Estimates for ideal, clean interfaces

Formula & Theory & Remark & W$_{sep}$ [J m-2] \\
\hline
fcc Co(111) on rhombohedral NaHoS$_{2}$(0001) & estimated r2SCAN+rVV10 & this method failed a lab check: work of separation & 0.44 \\
K(110)/4H-structured SiC(10−10) & estimated r2SCAN+rVV10 & this method failed its lab check & 1.22 \\
fcc Ni(110) on Chevrel-phase Mo$_{3}$Te$_{4}$(10-11) & estimated r2SCAN+rVV10 & - & 1.9 \\
P213 RuSi(100) on P213 OsSi(110) & estimated r2SCAN+rVV10 & - & 3.86 \\
cubic CeO$_{2}$(110) on cubic PbTe(100) & estimated r2SCAN+rVV10 & - & 0.6 \\
tetragonal Sr$_{4}$As$_{2}$O(001) on anti-Ruddlesden–Popper Ca$_{4}$Bi$_{2}$O(001) & estimated r2SCAN+rVV10 & - & 1.06 \\
hexagonal Y$_{5}$Ge$_{3}$(0001) on fcc Ag(111) & estimated r2SCAN+rVV10 & - & 1.8 \\
cubic Ir(110) on trigonal Sm$_{2}$O$_{2}$Se(01-11) & estimated r2SCAN+rVV10 & this method failed a lab check: work of separation & 1.98 \\
orthorhombic Zr$_{2}$Se(100) on orthorhombic Cs$_{2}$Se$_{3}$(110) & estimated r2SCAN+rVV10 & this method failed a lab check: work of separation & 1.4 \\
Pnma GeSe(100) on I4/mmm Na4OI2(001) & estimated r2SCAN+rVV10 & - & 0.26 \\
hexagonal ZrB$_{2}$(10-11) on orthorhombic V$_{3}$B$_{4}$(001) & estimated r2SCAN+rVV10 & - & 4.39 \\
hexagonal Nb$_{3}$S$_{4}$(10-10) on trigonal Ta$_{2}$C(10-10) & estimated r2SCAN+rVV10 & - & 2.76 \\
pyrite-type PdAs$_{2}$(110) on pyrite-type PtAs$_{2}$(110) & estimated r2SCAN+rVV10 & this method failed a lab check: work of separation & 3.1 \\
tetragonal FePd(001) on tetragonal Ni$_{3}$P(110) & estimated r2SCAN+rVV10 & - & 3.84 \\
Fm-3m SrCl2(110) on R-3c AlF3(11-20) & estimated r2SCAN+rVV10 & - & 0.74 \\
orthorhombic Hf$_{3}$AlN(001) on orthorhombic BaPdS$_{2}$(010) & estimated r2SCAN+rVV10 & this method failed a lab check: work of separation & 2.22 \\
Rh(111) on CoSi2(111) (fluorite structure) & estimated r2SCAN+rVV10 & this method has passed no lab check, and failed one on pairs that react & 4.66 \\
Zr(0001)/Ta$_{2}$B(101) & estimated r2SCAN+rVV10 & this method has passed no lab check, and failed one on pairs that react & 4.46 \\
hcp Er(0001) on γ′-Cu$_{3}$Al(100) & estimated r2SCAN+rVV10 & - & 3.14 \\
Fd-3m LiGa(100) on I41/amd WB(112) & estimated r2SCAN+rVV10 & - & 2.72 \\
hexagonal NbAu$_{2}$(11-20) on tetragonal ZrSiS(001) & estimated r2SCAN+rVV10 & - & 1.37 \\
fcc Ac(100) on sodalite-type Ca$_{4}$Al$_{6}$O$_{13}$(100) & estimated r2SCAN+rVV10 & this method failed a lab check: work of separation & 1.44 \\
K2PtCl4(201) (P4/mmm) with a LiB3O5(100) (Pna21) overlayer & estimated r2SCAN+rVV10 & - & 0.39 \\
hexagonal Nb$_{3}$Se$_{4}$(10-10) on orthorhombic LaYO$_{3}$(001) & estimated r2SCAN+rVV10 & this method failed a lab check: work of separation & 1.3 \\